Learned estimates of DFT results (not calculations)

When C6K2N8O in Fddd, no. 70 is calculated with ML-r2SCAN, the hole mass is 12.7 m_e.
We ran ML-r²SCAN+rVV10 on Ba4Hg3Si4Te11 in Pmn21, no. 31 and found that its hole mass is 1.16 m_e.
We ran ML-r2SCAN on Sr3MgNp2N6 (strontium magnesium neptunium nitride) in C2/m, no. 12 and found that its hole mass is 4.8 m_e.
We ran ML-r²SCAN+rVV10 on Rb2NaGaAs2 (rubidium sodium gallium arsenide) in Ibam, no. 72 and found that its hole mass is 1.28 m_e.
We ran ML-r²SCAN+U on Li4CrVO6 (lithium chromium vanadium oxide) in C2, no. 5 and found that its hole mass is 8.3 m_e.
When CsF24K7Ni3Sb in Pna21, no. 33 is calculated with ML-r2SCAN, the hole mass is 29.0 m_e.
When BeCs2Se4Si in Pc, no. 7 is calculated with ML-r²SCAN, averaged at 300 K, over all directions, the mean hole mass is 1.65 mₑ.
When LiN7P4 in Pmn21, no. 31 is calculated with ML-r2SCAN, the hole mass is 2.48 m_e.
We ran ML-r2SCAN on As4F13H4N in I-4, no. 82 and found that its hole mass is 7.6 m_e.
When PrAlIn2Se6 in P-1 is calculated with ML-r²SCAN+rVV10, the hole mass is 1.11 m_e.
When NaSbSe2 in C2/c, no. 15 is calculated with ML-r²SCAN+rVV10, the hole mass is 0.304 m_e.
We ran ML-r2SCAN on Ce6Cu3Lu2Na11S22 in C2/m, no. 12 and found that its hole mass is 3.8 m_e.
When I5K2PaS in I4mm, no. 107 is calculated with ML-r²SCAN+rVV10, the hole mass is 1.44 m_e.
We ran ML-r²SCAN+rVV10 on AuGaTe2 (gold gallium telluride) in P1, no. 1 and found that its hole mass is 0.47 m_e.
We ran ML-r²SCAN+rVV10 on W2SeS3 in P-6m2 and found that its hole mass is 0.76 m_e.
We ran ML-r2SCAN on CdDy2ZnO5 in Pnma and found that its hole mass is 1.09 m_e.
When Li4PaS4 (lithium protactinium sulfide) in C2/m, no. 12 is calculated with ML-HSE06 with spin–orbit coupling, the hole mass is 22.4 m_e.
We ran ML-r²SCAN+rVV10 on Ac2STe2 in Cmc21, no. 36 and found that its hole mass is 0.89 m_e.
When In4NP3 in I-42m, no. 121 is calculated with ML-HSE06 with spin-orbit coupling where it matters, averaged at 300 K, over all directions, the mean hole mass in HSE06 is 0.58 mₑ.
When CuAsF6 in C2/m is calculated with ML-r2SCAN, the hole mass is 6.7 m_e.
We ran ML-r²SCAN+rVV10 on GaH8LiN4 in P213, no. 198 and found that its hole mass is 9.4 m_e.
We ran ML-r2SCAN on LiMgScF6 (lithium magnesium scandium fluoride) in P42nm, no. 102 and found that its hole mass is 5.2 m_e.
We ran ML-r²SCAN+rVV10 on AlB3K4S2Te6 in R-3m, no. 166 and found that its hole mass is 0.87 m_e.
We ran ML-r²SCAN+U on La2FeHfO6 (lanthanum iron hafnium oxide) in P-1, no. 2 and found that its hole mass is 15.6 m_e.